K2NaAlO3 (C2/m, no. 12) by ML-r2SCANh -> electronic permittivity 2.5
SrNi2F8 (C2, no. 5) by ML-HSE -> electronic permittivity 2.8
BiCu2O2(AsO4) (Pnma) by ML-r2SCAN and HSE06 -> electronic permittivity 4.3
CdZnSb2 (P212121, no. 19) by ML-r2SCANh -> electronic permittivity 20
Li3As4O12 (Cm, no. 8) by ML-HSE -> electronic permittivity 3.5
MgGaAlS4 (Pnma) by ML-r²SCAN -> electronic permittivity by r2SCAN 5.0
Ba2HfGeO6 (Fm-3m, no. 225) by ML-r²SCAN -> electronic permittivity by r2SCAN 4.4
Sr3Si2 (F-43m, no. 216) by ML-r²SCAN -> electronic permittivity 13
Sr2Hf2Be3N6 (P4/nmm, no. 129) by ML-r²SCAN -> electronic permittivity 5.7
VO(PO4) (P-1) by ML-r²SCAN -> electronic permittivity by r2SCAN 4.4
Sr6N3ClF2 (P-3m1, no. 164) by ML-r²SCAN -> electronic permittivity by r2SCAN 4.2
AgMg2GaSe4 (I-42m, no. 121) by ML-r2SCANh -> electronic permittivity 5.3
Rb6U5Tl9Se20 (C222, no. 21) by ML-HSE -> electronic permittivity 6.5
Ba3SrMg2Te2O12 (R3m) by ML-r²SCAN -> electronic permittivity 3.7
NaMoO2 (P-1, no. 2) by ML-HSE -> electronic permittivity 5.4
LiCa3Y3Ti3O14 (C2/m, no. 12) by ML-r2SCANh -> electronic permittivity 4.3